Sr3Zn2Sn2 (space group Immm); ML-DFT-r2SCAN; predicted band gap 0.0 eV
Ba2B2CoO2S2 (space group P-1); ML-r²SCAN and PBEsol+U; static dielectric constant ε_0 12
Ni2B/α-Ga2O3(0001); ML-r²SCAN with HSE06 band edges (remark: this method failed a lab check); n-type SBH 0.7 eV
Ca4PtO6 (space group R-3c); ML-DFT-r2SCAN; effective mass of electrons 3 m0
Al0.5Ga0.5As0.9375Sb0.0625/Hg0.6875Zn0.3125S0.875Te0.125 interface on a (110) InP substrate; ML-HSE06+SOC (remark: this method failed a lab check); conduction band offset E_c(Hg0.6875Zn0.3125S0.875Te0.125) − E_c(Al0.5Ga0.5As0.9375Sb0.0625) -1.0 eV
RaCu2S2 (space group I4/mmm); ML-DFT-r2SCAN; hole mass 1.0 m0
Cs2WCl2F4 (space group C2/m); ML-r²SCAN+U; K_0 16 GPa
Ag3Au5S4 (space group R-3m), (01-12) surface; ML-r²SCAN+rVV10; surface energy σ 0.5 J/m2
Sr2PtAl8 (space group P4/mmm); ML-r²SCAN, from the Fermi surface; average plasma frequency ω_p 4.6 eV
C2/m Ni3Sn4(001) on Pnma Ca2Ge(001); ML-r²SCAN+rVV10 with HSE06 band edges (remark: this method failed a lab check); n-type SBH 0.6 eV
ZnMgCl2F2 (space group P4/nmm); ML-DFT-r2SCAN; ε_∞ (r2SCAN) 2.7
CoSi2 on β-Ga2O3(-201); ML-r²SCAN with HSE06 band edges (remark: this method failed a lab check); n-type SBH -0.1 eV